Calculated results with some random noise added

approximate HSE06 predicts that the nearest-neighbour pair of one C atom in place of a host N atom and substitutional Mg on the B site in h-BN has a neutral binding energy of 0.93 eV.

approximate HSE06 predicts that the C_O-F_O complex in monoclinic HfO2 has an energy of the +4/+2 transition above the valence band top of 3.15 eV.

approximate HSE06 gives nitrogen at a phosphorus site next to an extra, interstitial hydrogen atom in cubic InP [F-43m] a transition level above valence band (+1/0) of 1.15 eV.

approximate HSE06 gives the Mg-on-Hf substitution next to a single Ga atom replacing Hf in HfZrO4 [Pc] (an ordered alloy) (remark: the host may rearrange around Ga_Hf–Mg_Hf(-1); the host may rearrange around Mg_Hf(0)) an energy released by the reaction Ga_Hf(-1) + Mg_Hf(0) → Ga_Hf–Mg_Hf(-1) of 0.66 eV.

approximate r²SCAN predicts that vanadium diffusing interstitially in zinc blende AsB (q=+1, unpaired electrons: 2) has a barrier to long-range migration in three dimensions of 3.12 eV.

approximate HSE06 predicts that the Be_Al-V_Al complex in wurtzite AlN (remark: Be_Al–v_Al(+1) can rearrange into a lower defect; the host may rearrange around Be_Al–v_Al(+1); Be_Al–v_Al can rearrange into a lower defect) has a ε(+1/0) above the valence band maximum of 1.56 eV.

approximate HSE06 gives a complex of a Mg_Cu substitution and substitutional Zn on the Cu sublattice in Cu2O [Pn-3m] (remark: the host may rearrange around Mg_Cu–Zn_Cu(+1); the host may rearrange around Mg_Cu–Zn_Cu(0)) a thermodynamic charge transition level (+1/0) from the valence band of 0.97 eV.

approximate HSE06 predicts that the N_O-V_Al pair in α-Al2O3 (remark: N_O–v_Al(-4) may not be converged; N_O–v_Al can rearrange into a lower defect) has a ε(-3/-4) above the valence band maximum of 4.62 eV.

approximate HSE06 predicts that the H_i-H_i pair in 3C-SiC has a reaction energy gain for H_i(-1) + H_i(+1) → H_i–H_i(0) of 1.56 eV.

approximate HSE06 gives a N atom occupying a P site beside Cd replacing a Ga atom in zinc-blende GaP [F-43m] a binding energy (positive if they attract) (between neutral defects) of 1 eV.

approximate HSE06 gives Hf on In's site next to interstitial O in crystalline InGaZnO4, with Ga and Zn ordered in rows a binding energy for Hf_In(+1) + O_i(0) → Hf_In–O_i(+1) of 0.38 eV.

approximate HSE06 predicts that F substituting for O paired with an O vacancy in baddeleyite (ZrO2) has a stabilization energy of the pair in F_O(+1) + v_O(+2) → F_O–v_O(+3) of -0.31 eV.

approximate HSE06 predicts that a single Be atom replacing C paired with the C vacancy at nearest-neighbour distance in C [Fd-3m] (remark: Be_C–v_C(-3) may not be converged) has a transition level above valence band (-2/-3) of 4.98 eV.

approximate HSE06 predicts that Li substituting for Ga in wurtzite GaN has a (0/-1) level measured from the valence band maximum of 0.04 eV.

approximate HSE06 predicts that diffusing Mo interstitials carrying total charge +1 in bulk 2H-WS2 (unpaired electrons: 5) (remark: r2SCAN's barrier changed by -0.10 eV from the smaller supercell to the larger, so it may not be converged in the cell's size) has a kinetic barrier to long-range diffusion (within the (0 0 1) plane) of 0.7 eV.

approximate r2SCAN gives Pt migration by the interstitial mechanism in ZnO [P63mc] (wurtzite, charge +1, unpaired electrons: 1) a hopping barrier for long-range diffusion (within the (0 0 1) plane) of 0.56 eV.

approximate HSE06 gives a Zn_In substitution beside a fluorine atom occupying an oxygen site in bixbyite In2O3 [Ia-3] a ε(+1/0) referenced to the valence band edge of 0.14 eV.

approximate HSE06 predicts that a vacancy on the Ga site in In0.5Ga0.5As, with In and Ga in alternate (001) planes (the real alloy is mostly random) (remark: v_Ga can rearrange into a lower defect) has a -1/-2 level below the conduction band minimum of 0.23 eV.

approximate HSE06 predicts that a nearest-neighbor pair of a hydrogen atom at an interstitial site and a hydrogen interstitial in alpha-quartz SiO2 (remark: H_i–H_i(+2) is lower with its parts further apart) has a transition level above valence band (+2/0) of 2.12 eV.

approximate HSE06 gives a single Ge vacancy as a nearest neighbour of B on the Ge sublattice in SiGe, ordered as zinc blende (the real alloy is random) (remark: B_Ge–v_Ge(-1) can rearrange into a lower defect; B_Ge–v_Ge(-2) can rearrange into a lower defect) a thermodynamic -1/-2 level above the valence band of 0.67 eV.

approximate HSE06 gives Au on the Si site paired with an extra, interstitial Mn atom in Si-I a transition level above valence band (0/-1) of 1.05 eV.

approximate HSE06 gives a Ga_Ti substitution in rutile (TiO2) (remark: sensitive to the host's soft mode) a ε(+1/0) referenced to the valence band edge of 0.12 eV.

approximate HSE06 gives a nearest-neighbor pair of a V_As vacancy and N at an As site in zinc-blende GaAs [F-43m] (remark: N_As–v_As can rearrange into a lower defect; v_As can rearrange into a lower defect) a binding energy (positive if they attract) (N_As(0) + v_As(+3) → N_As–v_As(+3)) of 0.1 eV.

approximate HSE06 predicts that B on Si's site next to Ge on Si's site in beta-Si3N4 [P63/m] has a Fermi-level-dependent binding energy at mid-gap of 0.02 eV.